Approximate values: calculated results with some random noise added.

Q: What is the approximate PBE0 pair binding energy for Hf_{Si}× + Si_{N}• ⇌ (Hf_{Si}–Si_{N})• (positive if bound) for Hf on Si's site next to Si on N's site in beta-Si3N4 (P63/m)? A: -0.29 eV.
Using approximate DFT-HSE06, we find that the pair binding energy for Fermi level at the conduction band minimum (positive if bound) for a Hf-on-Ga substitution next to an O self-interstitial in β-Ga₂O₃ (C2/m) is 2.56 eV.
The approximate DFT-HSE06 number for the pair binding energy for Fermi level at the conduction band minimum (positive if bound) of Ag on Zn's site next to Sn on Zn's site in wurtzite ZnO (P63mc) is 1.1 eV.
Using approximate DFT-r2SCAN, we find that the pair binding energy for S_{C}• + Fᵢ′ ⇌ (S_{C}–Fᵢ)× (positive if bound) for a S-on-C substitution next to the F interstitial in 4H-SiC is about 0.79 eV.
With approximate DFT-HSE06, the pair binding energy for O_{N}• + Hᵢ′ ⇌ (O_{N}–Hᵢ)× (positive if bound) for an O-on-N substitution next to the H interstitial in BN (F4̄3m) is 2.0 eV.
Approximate DFT-r2SCAN pair binding energy for Al_{Si}′ + N_{O}•••• ⇌ (Al_{Si}–N_{O})••• (positive if bound) for an Al-on-Si substitution next to a N-on-O substitution in zircon-type ZrSiO₄ (remark: the host may rearrange around N_O(+4)): 3.94 eV.
